We used a machine-learned model to estimate what the named method would give for every value below; these are not calculations or measurements. Some random noise has been added.

At the ML-HSE06 level, the neutral-state binding energy for Cu at a site normally held by Sc in the first coordination shell of an extra Hf atom between lattice sites in Sc2O3 is 8.7 eV.
If ML-r2SCAN+rVV10 is used for Zn(0001) deposited over 9.7e14 C atoms per square centimetre on B-ended W2B(001) (CuAl2 structure) (remark: this method has passed no lab check, and failed one on pairs that react), the resulting separation energy per unit area (after relaxation, impurity kept on the side that minimizes the energy) is 1.5 J/m2.
Result for the first-neighbour pair formed by an interstitial Ta atom and a vacancy left by a missing Ge atom in SiGe, ML-HSE06 level, defect binding energy (pair and separate parts all uncharged, positive means bound): 2.6 eV.
For Na on the Si sublattice and substitutional Mn on the Si site in adjacent positions in the SiC (F-43m) lattice, the ML-HSE06 binding energy (separated minus paired, all defects neutral) is 0.9 eV.
In this work, the incremental binding energy (separate cluster and interstitial minus the combined complex, all neutral) for an extra Ag atom between lattice sites added to the vacancy-centred Sb4V cluster in Si at the ML-HSE06 level is about 2.2 eV.
For the neutral complex binding energy of the nearest-neighbour pair of As substituting for Mo and an adsorbed W atom in monolayer MoTe2, ML-HSE06 yields about 3.5 eV.
For the Pd_Ge substitutional defect as a nearest neighbour of an extra Cl atom between lattice sites in quartz-type GeO2, the ML-HSE06 neutral-state binding energy is 2.7 eV.
Within ML-HSE06, the neutral binding energy (referenced to the two isolated neutral defects, positive if pairing is favoured) for germanium containing an extra W atom between lattice sites and a single Ni atom replacing Ge as nearest neighbours comes to 2.03 eV.
